Rough figures, taken from calculations and perturbed at random.

System: silicon contacted by amorphous Ti0.50Si0.50 (sample 3) with P in place of Si at site 1 of plane 5 (4 neighboring Si atoms); functional: approximate r2SCAN (VASP, relaxed); ΔSBH for electrons: about -0.5 eV.
For the Hg0.6875Zn0.3125S0.375Te0.625–Zn0.0625Cd0.5625Mg0.375S0.375Te0.625 heterointerface, pseudomorphic on ZnTe(001), approximate HSE06 with spin–orbit coupling gives the conduction band offset Ec(second layer) − Ec(first layer) as about 1.00 eV.
Result for PdS2 on InSe (remark: this method failed a lab check: barrier for holes), approximate r2SCAN+rVV10 with HSE06 band edges level, valence band offset Ev(bottom layer) − Ev(top layer): -0.21 eV.
For In on Ga's site next to interstitial Be in wurtzite GaN (P63mc), the approximate HSE06 binding energy of the complex (EF at midgap, energy released on pairing) is about 0.63 eV.
The table lists the approximate HSE06 binding energy of the complex (neutral defects, energy released on pairing) for the B-Al pair (B_C–Al_Si) in 4H-SiC (P6_3mc, no. 186) as 0.8 eV.
The approximate PBE0 data give the metastable (-/2-) defect level above the top of the valence band for Ga on Hf's site in HfZrO4 (Pc, an ordered alloy) as 5.9 eV.
Based on approximate HSE06, the binding energy of the complex (neutral defects, energy released on pairing) for the Si-Ga pair (Si_Ga–Ga_Zn) in InGaZnO4 (P2/m, no. 10, ordered alloy) is estimated at about 0.0 eV.
Turning to Bi replacing As or P at the interface of In0.5Ga0.5P grown on GaAs(001) (areal density 1.56 × 10¹⁴ cm⁻²), the approximate r²SCAN segregation energy E_seg from the GaAs interior amounts to 0.1 eV.
The short answer is that the approximate r²SCAN E_seg at the most stable site for the C impurity in Al at T = 850 K is about -0.60 eV.
With the approximate r2SCAN (Ansatz, unrelaxed) functional, the dopant segregation energy referenced to the bulk for the P dopant occupying Si site 4 in plane 2 of an amorphous Ni0.50Si0.50 contact to Si (1 Ni and 4 Si nearest neighbors, sample 2) works out to about -0.5 eV.
Evaluating the segregation energy E_seg from the GaAs interior for P replacing As at the interface between Al0.25Ga0.75As and the GaAs(001) substrate (areal density 0.78 × 10¹⁴ cm⁻²) with approximate r²SCAN gives about -0.03 eV.
The entry for the Si-Li pair (Si_Zn–Li_Zn) in ZnO (remark: a level of Li_Zn(0) may be missing; Li_Zn probably holds its hole too weakly here) records the approximate HSE06 binding energy of the complex (neutral defects, energy released on pairing) as about 3.46 eV.
The predicted binding energy of the complex (B_Mg (q = -1) + Sc_Mg (q = 0) ⇌ (B_Mg-Sc_Mg) (q = -1), energy released on pairing) for the Sc-B pair (Sc_Mg–B_Mg) in MgO, using approximate r²SCAN, is 1.53 eV.
